README: all listed values are machine-learned estimates of what the stated method would give and should not be cited as calculations or measurements. Some random noise has been added.

With the ML-estimated DFT-HSE06 functional, the binding energy (positive if they attract) (between neutral defects) for Cr on Ge's site next to interstitial Nb in diamond-cubic Ge (Fd-3m) works out to 2.29 eV.
Method: ML-estimated DFT-HSE06; property: E$_{b}$ (neutral defects, > 0 is attractive); structure: the complex formed by the S interstitial and substitutional Mo on the W site ($\mathrm{S_{i}}$–$\mathrm{Mo_{W}}$) in 2H-tungsten diselenide; value: about 0.9 eV.
When the Pd(111)/Al-terminated LiAlO2(101) stack with 12.0 atoms/nm² of O between the layers (remark: this method failed a lab check: a work of adhesion's change between two substrates) is treated with ML-estimated r2SCAN+rVV10, the work of separation (relaxed, with the impurity staying on whichever surface gives the lower energy) is about 1.1 J m⁻².
In this work, the pair binding energy (neutral pair from neutral constituents, > 0 is attractive) for O-site Br adjacent to an interstitial Pt atom in anatase titanium dioxide at the ML-estimated DFT-HSE06 level is 0.1 eV.
With the ML-estimated DFT-HSE06 functional, the E_bind for neutral pair from neutral constituents (positive means attraction) for the Y_{Si}–W_{Si} center in diamond cubic Si (Fd-3m) works out to about 2.47 eV.
